Estimated by a model fitted to DFT

YB₄(100) (P4/mbm)/Rb₂PtCl₆(111) (Fm3̄m) was studied in estimated r2SCAN+rVV10 (remark: this method failed a lab check: work of separation), where its work of separation per unit area equals 1.09 J/m2.
YB₂(101̄1) (P6/mmm)/Ta₃Al₂C(100) (P4₁32) was studied in estimated r2SCAN+rVV10, where its work of separation per unit area equals 3.94 J/m2.
Bi₂S₃(100) (Pnma)/Bi₂SiO₅(110) (Cmc2₁) was studied in estimated r2SCAN+rVV10, where its work of separation per unit area equals 0.44 J/m2.
Within estimated r2SCAN+rVV10, F-43m ZnSe(110) on R3m InSe(0001) is found to have a work of separation per unit area of 0.18 J/m2.
Within estimated r2SCAN+rVV10, Ti₂AlC(0001) (P6₃/mmc)/Cu₂S(100) (P4₃2₁2) (remark: this method failed a lab check: work of separation) is found to have a work of separation per unit area of 2.91 J/m2.
Within estimated r2SCAN+rVV10, Y₆WO₁₂(112̄0) (R3̄)/AgScO₂(0001) (R3̄m) is found to have a work of separation per unit area of 1.66 J/m2.
Within estimated r2SCAN+rVV10, IrO₂(110) (P4₂/mnm)/Ba₅Sb₄(100) (Cmce) (remark: this method failed a lab check: work of separation) is found to have a work of separation per unit area of 2.52 J/m2.
Pnma PtSi(011) on Im-3m Ta(110) was studied in estimated r2SCAN+rVV10, where its work of separation per unit area equals 3.94 J/m2.
Within estimated r2SCAN+rVV10, P63/mmc CuS(0001) on I41/amd MoB(001) is found to have a work of separation per unit area of 2.37 J/m2.
Within estimated r2SCAN+rVV10, CoSi₂(111) (Fm3̄m)/MoO₂(101) (P4₂/mnm) is found to have a work of separation per unit area of 2.08 J/m2.
Within estimated r2SCAN+rVV10, YB₁₂(110) (Fm3̄m)/CoSn₂(101) (I4/mcm) is found to have a work of separation per unit area of 2.25 J/m2.
PtGe₂(110) (Pnnm)/Si(100) (Fd3̄m) was studied in estimated r2SCAN+rVV10 (remark: this method failed a lab check: work of separation), where its work of separation per unit area equals 1.9 J/m2.
Within estimated r2SCAN+rVV10, Cu₃Al(100) (Pmmn)/NaInSe₂(011̄2) (R3̄m) (remark: this method failed a lab check: work of separation) is found to have a work of separation per unit area of 0.84 J/m2.
MoO₂(100) (P4₂/mnm)/Ni₃B(001) (Pnma) was studied in estimated r2SCAN+rVV10, where its work of separation per unit area equals 1.66 J/m2.
Fm-3m Au(111) on F-43m GaAs(111)B was studied in estimated r2SCAN+rVV10 (remark: this method failed a lab check: work of separation), where its work of separation per unit area equals 1.79 J/m2.
Within estimated r2SCAN+rVV10, Pt₂Ge(112̄1) (P6̄2m)/Ti₃InN(111) (Pm3̄m) is found to have a work of separation per unit area of 4.17 J/m2.
TiAl(110) (P4/mmm)/Ni₂In₃(011̄1) (P3̄m1) was studied in estimated r2SCAN+rVV10, where its work of separation per unit area equals 2.33 J/m2.
Pbcn FeAl3Si2(100) on P4/mmm FePd(001) was studied in estimated r2SCAN+rVV10, where its work of separation per unit area equals 3.73 J/m2.
NbTe₄(110) (P4/mcc)/Na₄OI₂(001) (I4/mmm) was studied in estimated r2SCAN+rVV10 (remark: this method failed a lab check: work of separation), where its work of separation per unit area equals 0.17 J/m2.
Within estimated r2SCAN+rVV10, CaAg(001) (Cmcm)/CoGe₂(201) (Cmce) is found to have a work of separation per unit area of 1.89 J/m2.
Within estimated r2SCAN+rVV10, Ta₅Ge₃(110) (I4/mcm)/IrO₂(100) (P4₂/mnm) is found to have a work of separation per unit area of 5 J/m2.
Tc(0001) (P6₃/mmc)/WSi₂(001) (I4/mmm) was studied in estimated r2SCAN+rVV10, where its work of separation per unit area equals 4.5 J/m2.
P4/nmm Ta2Se(001) on Pnma Co2Si(100) was studied in estimated r2SCAN+rVV10, where its work of separation per unit area equals 1.84 J/m2.
Within estimated r2SCAN+rVV10, TbTe(100) (Fm3̄m)/AgGaSe₂(101) (I4̄2d) (remark: this method failed a lab check: work of separation) is found to have a work of separation per unit area of 0.95 J/m2.